Estimated by a model fitted to DFT

NiAl(110) on top of LaGaO3(100); ML-estimated r2SCAN+rVV10 (remark: this method failed a lab check: a work of adhesion's change between two substrates); work of separation: 1.5 J/m²
P6/mmm NdGa2(10-12) on R3m MoS2(0001); ML-estimated r2SCAN+rVV10 (remark: this method failed a lab check: work of separation); work of separation: 1 J/m²
Fm-3m LaH2(111) on Fm-3m Co2MnGe(111); ML-estimated r2SCAN+rVV10; work of separation: 3.3 J/m²
TiRe(110) [Pm-3m] covered by NiGe(101) [Pnma]; ML-estimated r2SCAN+rVV10; work of separation: 4.3 J/m²
NiB(111) [Cmcm] covered by Pt2Si3(10-10) [P63/mmc]; ML-estimated r2SCAN+rVV10; work of separation: 2.2 J/m²
Au(111) [Fm-3m] covered by CuS(0001) [P63/mmc]; ML-estimated r2SCAN+rVV10; work of separation: 1.4 J/m²
Fm-3m MgS(100) on Pnma CaZrO3(010); ML-estimated r2SCAN+rVV10; work of separation: 0.8 J/m²
KBr(110) [Fm-3m] covered by AlInAs2(112) [P-4m2] [zincblende (110)]; ML-estimated r2SCAN+rVV10; work of separation: 0.3 J/m²
P63/mmc Nb4AlC3(0001) on Pm-3m VIr3(100); ML-estimated r2SCAN+rVV10; work of separation: 6.2 J/m²
IrGe4(0001) [P3121] covered by Ru(0001) [P63/mmc]; ML-estimated r2SCAN+rVV10; work of separation: 3.5 J/m²
TbZn(110) [Pm-3m] covered by Ra(110) [Im-3m]; ML-estimated r2SCAN+rVV10; work of separation: 1.4 J/m²
La(0001) [P63/mmc] covered by TiAl(101) [P4/mmm]; ML-estimated r2SCAN+rVV10; work of separation: 2.4 J/m²
MgGeN2(010) [Pna21] covered by HoRh(100) [Pm-3m]; ML-estimated r2SCAN+rVV10 (remark: this method failed a lab check: work of separation); work of separation: 2.7 J/m²
Pt3Sn(111) on top of C-terminated WC(0001); ML-estimated r2SCAN+rVV10 (remark: this method has passed no lab check, and failed one on pairs that react); work of separation: 4.1 J/m²
RbCaF3(100) [Pm-3m] covered by WC(10-10) [P-6m2]; ML-estimated r2SCAN+rVV10 (remark: this method failed a lab check: work of separation); work of separation: 0.4 J/m²
Pnma HfSi(210) on P2/c InNbO4(010); ML-estimated r2SCAN+rVV10 (remark: this method failed a lab check: work of separation); work of separation: 1.8 J/m²
ThN(100) [Fm-3m] covered by Hf3Si2(100) [P4/mbm]; ML-estimated r2SCAN+rVV10; work of separation: 3 J/m²
ZrTe2(0001) [P-3m1] covered by LaMg2(111) [Fd-3m]; ML-estimated r2SCAN+rVV10; work of separation: 1.3 J/m²
CaGeN2(001) [I-42d] covered by Cu2ZnGeTe4(001) [I-4]; ML-estimated r2SCAN+rVV10; work of separation: 1.3 J/m²
I4/mmm NbPd3(101) on C2/m ZnV2O6(201); ML-estimated r2SCAN+rVV10 (remark: this method failed a lab check: work of separation); work of separation: 3.1 J/m²
P63/mmc Cd(10-10) on Cmcm YGe(001); ML-estimated r2SCAN+rVV10; work of separation: 1.6 J/m²
CdSiAs2(110) [I-42d] covered by AgGaS2(110) [I-42d]; ML-estimated r2SCAN+rVV10; work of separation: 0.8 J/m²
PaAs(100) [Fm-3m] covered by V8N(100) [P42/mnm]; ML-estimated r2SCAN+rVV10; work of separation: 3.6 J/m²
GeO2(100) [P42/mnm] covered by Ba3MgNb2O9(01-11) [P-3m1]; ML-estimated r2SCAN+rVV10; work of separation: 0.9 J/m²
P6/mmm ZrB2(10-11) on Fm-3m PtSn2(110); ML-estimated r2SCAN+rVV10; work of separation: 2.2 J/m²
SnO2(100) [P42/mnm] covered by P(010) [Cmce]; ML-estimated r2SCAN+rVV10; work of separation: 0.3 J/m²
Y(0001) on Al-ended Ti2AlN(0001) (211 MAX structure); ML-estimated r2SCAN+rVV10 (remark: this method has passed no lab check, and failed one on pairs that react); work of separation: 2.8 J/m²
BaS(100) [Fm-3m] covered by Ir(111) [Fm-3m]; ML-estimated r2SCAN+rVV10 (remark: this method failed a lab check: work of separation); work of separation: 1.4 J/m²
Gd2BiO2(001) [I4/mmm] covered by ScGe2(021) [Cmcm]; ML-estimated r2SCAN+rVV10; work of separation: 2.2 J/m²
ZnPdF6(0001) [R-3] covered by RuGa2(010) [Fddd]; ML-estimated r2SCAN+rVV10; work of separation: 3.5 J/m²
CaH2(001) [Pnma] covered by MoTe2(0001) [P63/mmc]; ML-estimated r2SCAN+rVV10; work of separation: 0.4 J/m²
MgF2(100) [P42/mnm] covered by V3Si(100) [Pm-3n]; ML-estimated r2SCAN+rVV10 (remark: this method failed a lab check: work of separation); work of separation: 1 J/m²